{"compound": "BaLa₂Ta₂N₆", "space_group": "No. 139", "method": "ML-r2SCAN shifted to the HSE06 gap", "index of refraction at 589 nm": 3.16}
{"compound": "BaCr₂Si₂O₇", "space_group": "No. 1", "method": "ML-r²SCAN", "density [g/cm3]": 4.06}
{"compound": "C₁₈H₁₂Dy₂Se₁₄", "space_group": "No. 2", "method": "ML-r2SCAN+rVV10 shifted to the HSE06 gap", "direct absorption coefficient at 589 nm [per μm]": 2.9}
{"compound": "Ba₅Ge₂Pd₁₇", "space_group": "No. 160", "method": "ML-r²SCAN", "volume per atom [A^3/atom]": 19.9}